Machine-learned estimates follow: all values approximate what the named method would give, and none is a calculation or measurement. Some random noise has been added.

Within the ML-estimated r2SCAN approximation, the interface segregation energy (referenced to the dopant inside the semiconductor, negative if the best interface site attracts it) for the C interstitial at the interface between Pt3Pb (relaxed from COD 1523554) and Si(001) (remark: an idealized interface) takes the value -1.9 eV.
ML-estimated r2SCAN+rVV10 puts the film-substrate work of separation (including relaxation, with the impurity remaining on the surface where it is more stable) for an overlayer of K(110) on TiC(110) (rock salt structure) with O impurities at 9.3e14 cm⁻² at the buried interface (remark: this method has passed no lab check, and failed one on pairs that react) at about 2.1 J/m².
Next is ZnSe (F-43m) containing a single Na atom replacing Zn and the V_Zn defect as nearest neighbours, where ML-estimated HSE06 puts the pair stabilization energy (energy saved by combining two neutral defects into a neutral complex) at about 0.7 eV.
Next is Si on the Ge sublattice at an interface site in the CaGe (CrB type)/Ge(110) stack (remark: an idealized interface), where ML-estimated r2SCAN puts the interface segregation energy (lowest-energy interface site minus semiconductor bulk site) at 0.3 eV.
If you need the neutral-pair binding energy for Cr substituting for Te and an extra Na atom on the monolayer side by side in monolayer MoTe2, ML-estimated HSE06 gives 1.50 eV.
